A fitted model's guesses (not simulated directly):

YIr2–CdS (0001) interface | ML-r2SCAN with HSE06 band edges (remark: this method failed a lab check) | E_c − E_F at the interface: -0.40 eV
CoSn2–ZnO (000-1) interface | ML-r2SCAN with HSE06 band edges (remark: this method failed a lab check) | E_c − E_F at the interface: 0.38 eV
PdGa–Si (001) interface, with N segregation | ML-r2SCAN with HSE06 band edges (remark: this method failed a lab check) | E_c − E_F at the interface: 0.64 eV
TaRu–O-terminated diamond (110) interface | ML-r2SCAN with HSE06 band edges (remark: this method failed a lab check) | E_c − E_F at the interface: 3.20 eV